Estimates from a network trained on simulations for possibly hypothetical materials.

According to ML-r2SCAN+rVV10, rhombohedral BaInTe2 [R-3m] has a B_0 of 34.4 GPa.
According to ML-HSE, monoclinic K2ZnPd2O6 [C2/m] has an E_form of -0.99 eV atom⁻¹.
At the ML-r2SCAN with HSE06 band edges level, substitutional nitrogen on the potassium site (N_K) in rhombohedral KTl2Sc3F12 [R-3m] (optimal growth conditions for forming the defect) (remark: further charges may be stable) shows a defect formation enthalpy with the Fermi energy at midgap of 3.81 eV.
According to ML-RPBE, the (110) surface of Mo2RhSn [Fm-3m] has a ΔE_C (RPBE) of 1.57 eV.